Machine-learning estimates, not calculations

hexagonal Ti₂GaC(0001)/orthorhombic IrSi(010) interface / estimated r²SCAN+rVV10 / work of separation 5.1 J/m²
cubic LaMg(100)/cubic HfIr₃(111) interface / estimated r²SCAN+rVV10 / work of separation 3.3 J/m²